Estimated by a model fitted to DFT

the Fd-3m HfMo2(110)/P4/mmm TaRu(101) interface was studied in surrogate r2SCAN+rVV10, where its work of separation equals 5 J m-2. Within surrogate r2SCAN+rVV10, C2 BaTi2O5(10-1) on P-4m2 Ga2AsP(100) [zincblende (110)] is found to have a work of separation of 1 J m-2. Within surrogate r2SCAN+rVV10, the P42/nmc Nb4O5(100)/P-3m1 MgBr2(0001) interface (remark: this method failed a lab check: work of separation) is found to have a work of separation of 0.5 J m-2. Within surrogate r2SCAN+rVV10, the Fm-3m Pt(111)/Fm-3m Mg2Sn(110) interface (remark: this method failed a lab check: work of separation) is found to have a work of separation of 3 J m-2. Within surrogate r2SCAN+rVV10, the Pnnm Pd2B(101)/Pm-3m LiTl(100) interface is found to have a work of separation of 2.3 J m-2. the Pnma Co2Si(100)/P4/mbm Hf3Ge2(100) interface was studied in surrogate r2SCAN+rVV10, where its work of separation equals 5.5 J m-2. the P6/mmm LaCu2(10-11)/Cmcm ScGe(001) interface was studied in surrogate r2SCAN+rVV10, where its work of separation equals 1.9 J m-2. the Pnma ThS2(001)/P-3m1 CaCd2P2(0001) interface was studied in surrogate r2SCAN+rVV10, where its work of separation equals 1.1 J m-2. Within surrogate r2SCAN+rVV10, the Pm-3m AuZn(100)/P6/mmm AlB2(0001) interface is found to have a work of separation of 2.5 J m-2. the Fm-3m Ir(111)/R-3 CaSnO3(0001) interface was studied in surrogate r2SCAN+rVV10 (remark: this method failed a lab check: work of separation), where its work of separation equals 0.7 J m-2. Fd-3m MgCu2(111) on I4/mmm ZrH2(112) was studied in surrogate r2SCAN+rVV10, where its work of separation equals 2.3 J m-2. Within surrogate r2SCAN+rVV10, the Fm-3m LaS(100)/Pm-3m VIr3(100) interface is found to have a work of separation of 2.7 J m-2. the P6/mmm TaB2(10-12)/I41/amd YPO4(110) interface was studied in surrogate r2SCAN+rVV10 (remark: this method failed a lab check: work of separation), where its work of separation equals 1.1 J m-2. Within surrogate r2SCAN+rVV10, the I4/mcm Ta2Ni(110)/P42/nmc HfO2(001) interface (remark: this method failed a lab check: work of separation) is found to have a work of separation of 3 J m-2. the P-3m1 MgAl2C2(10-11)/Pnma SrCaSn(001) interface was studied in surrogate r2SCAN+rVV10, where its work of separation equals 0.9 J m-2. Within surrogate r2SCAN+rVV10, the C2/m TiO(001)/I4/m Nb21S8(110) interface is found to have a work of separation of 3.1 J m-2. Within surrogate r2SCAN+rVV10, the P6/mmm AlB2(10-11)/P-3m1 Ge2As2Te5(0001) interface (remark: this method failed a lab check: work of separation) is found to have a work of separation of 0.6 J m-2. P63/mmc AuSn(0001) on R-3c LaAlO3(01-12) was studied in surrogate r2SCAN+rVV10 (remark: this method failed a lab check: work of separation), where its work of separation equals 1.3 J m-2. P-62m TaN(10-11) on Im-3m Na(110) was studied in surrogate r2SCAN+rVV10, where its work of separation equals 1.3 J m-2. Within surrogate r2SCAN+rVV10, the Cmcm Nb2B3(010)/R-3m RbLuO2(0001) interface (remark: this method failed a lab check: work of separation) is found to have a work of separation of 0.3 J m-2. Within surrogate r2SCAN+rVV10, the La(111)/BaO(110) interface (remark: this method failed a lab check: a work of adhesion's change between two substrates) is found to have a work of separation of 1.5 J m-2. the I4/mcm CuAl2(110)/P4/mmm FePd(101) interface was studied in surrogate r2SCAN+rVV10, where its work of separation equals 3.4 J m-2. the Fm-3m DyH2(111)/R-3m Ti8C5(01-12) interface was studied in surrogate r2SCAN+rVV10, where its work of separation equals 2.1 J m-2. Fm-3m PbF2(111) on R3m InSe(0001) was studied in surrogate r2SCAN+rVV10, where its work of separation equals 0.3 J m-2. the P-4m2 InGaSb2(100) [zincblende (110)]/R-3 MgPSe3(0001) interface was studied in surrogate r2SCAN+rVV10, where its work of separation equals 0.2 J m-2. the Pm-3m HoMg(100)/R-3m Bi2GeTe4(0001) interface was studied in surrogate r2SCAN+rVV10 (remark: this method failed a lab check: work of separation), where its work of separation equals 2.3 J m-2. the Fd-3m HfW2(100)/Fm-3m Cs2SnCl6(111) interface was studied in surrogate r2SCAN+rVV10 (remark: this method failed a lab check: work of separation), where its work of separation equals 1.7 J m-2. the Pnma FeB(001)/Pnma NdScO3(001) interface was studied in surrogate r2SCAN+rVV10 (remark: this method failed a lab check: work of separation), where its work of separation equals 1.7 J m-2. Within surrogate r2SCAN+rVV10, the P6/mmm FeSn(20-21)/Cmcm CrB(111) interface is found to have a work of separation of 3 J m-2. the Cmcm HfSi2(021)/P4/mmm MnPd(110) interface was studied in surrogate r2SCAN+rVV10, where its work of separation equals 3.2 J m-2. Within surrogate r2SCAN+rVV10, the Fm-3m Ir(111)/P6/mmm YCu5(10-10) interface is found to have a work of separation of 4.2 J m-2. the Fddd TiGe2(111)/Pnma YCuS2(100) interface was studied in surrogate r2SCAN+rVV10 (remark: this method failed a lab check: work of separation), where its work of separation equals 0.6 J m-2.